Estimates from a network trained on simulations for known or invented materials (not calculations)

Q: What does ML-r2SCAN meta-GGA give for Al2 Ba1 Gd3 Pt4 (Immm, no. 71)?
A: The size of the spin polarisation at Fermi level is 2 %.

Q: What does ML-r2SCAN shifted to the HSE06 gap give for Ba3(BO3)2 (barium orthoborate) (R-3c, no. 167)?
A: The refractive index at 589 nm (along c) is 1.7.